About these data: all values are estimated by a machine-learned model of the named method and are neither calculated nor measured. Some random noise has been added.

The ML-estimated HSE06 number for the pair binding energy of N on a host lattice site and the Mn_i defect in adjacent positions in the germanium lattice (remark: all defects neutral) is 2.7 eV.
The association energy (energy released on pairing, with all species neutral) that ML-estimated HSE06 assigns to Mn substituting for Ge in the first coordination shell of a single vanadium interstitial in SiGe, ordered as zinc blende (the real alloy is random) is 2.42 eV.
The predicted stepwise interstitial binding energy for the Ni interstitial held at a vacancy whose nearest neighbours include four Sn in Si (remark: all defects neutral), using ML-estimated HSE06, is 1.1 eV.
System: the Na_i defect held at a complex of one vacancy and four Bi on adjoining lattice sites in Si (Fd-3m); functional: ML-estimated HSE06; capture energy (drop in energy on adding one neutral interstitial to the neutral cluster): 0.9 eV.
Here the binding energy (separated minus paired, all defects neutral) for a complex of the N-on-Ge substitution and Ag at an interstitial site at nearest-neighbour separation in SiGe, ordered as zinc blende (the real alloy is random) is given by ML-estimated HSE06 as about 1.57 eV.
The ML-estimated HSE06 total binding energy (neutral cluster relative to all its separate neutral parts, positive if bound) for a monovacancy with two Al and two Te substituted in its first shell in germanium is 5.5 eV.
The short answer is that the ML-estimated HSE06 neutral binding energy (referenced to the two isolated neutral defects, positive if pairing is favoured) for the first-neighbour pair formed by Ni substituting for Ge and one vanadium atom in place of a host Si atom in SiGe, ordered as zinc blende (the real alloy is random) is 1.93 eV.
For a system consisting of Ba at a site normally held by Si directly beside the F_Si substitutional defect in SiGe, the ML-estimated HSE06 neutral binding energy (referenced to the two isolated neutral defects, positive if pairing is favoured) is 3.08 eV.
Our ML-estimated HSE06 estimate of the pair binding strength (energy by which the neutral pair lies below its separate neutral constituents) for a substitutional P atom immediately neighbouring a single S interstitial in germanium is 1.09 eV.
The ML-estimated HSE06 result for the defect binding energy (pair and separate parts all uncharged, positive means bound) of the nearest-neighbour pair of the N_i defect and Sc at a site normally held by Si in silicon is 2.3 eV.
The entry for one Pd atom in an interstitial position added to a single As3V defect in Si (remark: all defects neutral) records the ML-estimated HSE06 incremental interstitial binding energy as 2.9 eV.
[ML-estimated HSE06] The defect-pair binding energy for the Na interstitial with substitutional S on the Si site as its nearest neighbour in SiGe, ordered as zinc blende (the real alloy is random) (remark: all defects neutral) is 0.9 eV.
With exchange and correlation described by ML-estimated HSE06, the capture energy (drop in energy on adding one neutral interstitial to the neutral cluster) for the vacancy-centred In3V cluster in germanium after capturing the Zr interstitial is 1.88 eV.
When the Na-on-Ge substitution adjacent to substitutional H on the Ge site in germanium (remark: all defects neutral) is treated with ML-estimated HSE06, the pair binding energy is about 2.4 eV.
Applied to the defect in germanium made by adding interstitial Ni to a vacancy with two B on neighbouring lattice sites, ML-estimated HSE06 gives the interstitial detachment energy (cost of moving the added interstitial far from the cluster, all species neutral) as 2.8 eV.
As for Bi on a host lattice site immediately neighbouring Pd at a site normally held by Ge in germanium, the pair binding strength (energy by which the neutral pair lies below its separate neutral constituents) with ML-estimated HSE06 comes out at 1.3 eV.
